Surrogate-model predictions

We ran ML-predicted DFT-HSE06 on a Li interstitial defect neighboring a Si antisite on the N site (Li_{i}–Si_{N}) in beta-N4Si3 and found that its binding energy of the complex (positive if bound) for (Si_{N}–Li_{i})[-2] from Si_{N}[-1] + Li_{i}[-1] is 0.56 eV.
When a substitutional Sr impurity at the Ga site neighboring a substitutional Mg impurity at the Ga site (Sr_{Ga}–Mg_{Ga}) in GaN is calculated with ML-predicted DFT-HSE06, the binding energy of the complex (positive if bound) for (Mg_{Ga}–Sr_{Ga})[-2] from Mg_{Ga}[-1] + Sr_{Ga}[-1] is -0.45 eV.
We ran surrogate DFT-HSE06 on substitutional F neighboring substitutional C (F_{Si}–C_{Si}) in Si and found that its binding energy of the complex (positive if bound) for (C_{Si}–F_{Si})[-1] from C_{Si}[0] + F_{Si}[-1] is 1.2 eV.
When a Cl interstitial defect neighboring a substitutional S impurity at the O site (Cl_{i}–S_{O}) in alpha-quartz GeO2 is calculated with surrogate DFT-HSE06, the binding energy of the complex (positive if bound) for (S_{O}–Cl_{i})[0] from S_{O}[0] + Cl_{i}[0] is 0.56 eV.
When La on Hf's site next to interstitial O in monoclinic HfO2 (space group P21/c) is calculated with ML-DFT-HSE06, the binding energy of the complex (positive if bound) for (La_{Hf}–O_{i})[-1] from La_{Hf}[-1] + O_{i}[0] is 0.58 eV.
When a substitutional Bi impurity at the Si site neighboring a substitutional Ag impurity at the C site (Bi_{Si}–Ag_{C}) in 4H-CSi is calculated with ML-estimated DFT-HSE06, the binding energy of the complex (positive if bound) for Fermi level in the middle of the gap is 1.38 eV.
We ran ML-estimated DFT-HSE06 on a substitutional Y impurity at the Si site neighboring a substitutional C impurity at the Si site (Y_{Si}–C_{Si}) in low quartz (O2Si) and found that its binding energy of the complex (positive if bound) for (C_{Si}–Y_{Si})[+2] from C_{Si}[+1] + Y_{Si}[+1] is 0.99 eV.
We ran ML-estimated DFT-HSE06 on a substitutional Nb impurity at the Mo site neighboring a substitutional B impurity at the Mo site (Nb_{Mo}–B_{Mo}) in molybdenite (MoS2) (space group P63/mmc, no. 194) and found that its binding energy of the complex (positive if bound) for (B_{Mo}–Nb_{Mo})[0] from B_{Mo}[0] + Nb_{Mo}[-1] + h⁺ is 0.33 eV.
When a Co interstitial defect neighboring a N antisite on the B site (Co_{i}–N_{B}) in h-BN is calculated with ML-estimated DFT-HSE06, the binding energy of the complex (positive if bound) for neutral defects is 2.81 eV.
When a substitutional W impurity at the Ti site neighboring an O antisite on the Ti site (W_{Ti}–O_{Ti}) in rutile O2Ti (space group P42/mnm, no. 136) is calculated with estimated DFT-HSE06, the binding energy of the complex (positive if bound) for (O_{Ti}–W_{Ti})[-3] from O_{Ti}[-3] + W_{Ti}[0] is 0.78 eV.
We ran surrogate DFT-HSE06 on a substitutional Zr impurity at the Al site neighboring a substitutional As impurity at the N site (Zr_{Al}–As_{N}) in AlN and found that its binding energy of the complex (positive if bound) for (As_{N}–Zr_{Al})[+1] from As_{N}[0] + Zr_{Al}[+1] is 0.13 eV.
We ran ML-DFT-HSE06 on a substitutional Se impurity at the O site neighboring a substitutional Be impurity at the Si site (Se_{O}–Be_{Si}) in zircon (O4SiZr) and found that its binding energy of the complex (positive if bound) for (Be_{Si}–Se_{O})[+3] from Be_{Si}[+1] + Se_{O}[+2] is 4.12 eV.